crystal; symmetry; system; theory; result
K2SrSiTe4; Fddd; absolute temperature 300 K; ML-r2SCAN+rVV10; isotopically pure lattice thermal conductivity 0.42 W/(m K)
Mg2Tl2O5; Pnma; -; ML-DFT-r2SCAN; mean lattice thermal conductivity with one isotope of each element at 300 K by the Boltzmann equation in r2SCAN 2.93 W/(m K)